Neural-network predictions for possibly hypothetical materials (not simulated directly):

Cs7Mg2Ti7Cu7SnSe18 (space group R3m) was studied in ML-r2SCAN+rVV10, where its hole effective mass equals 4.3 m_0.
Ti2SrF10 (space group #15) was studied in ML-r2SCAN, where its hole effective mass equals 19.0 m_0.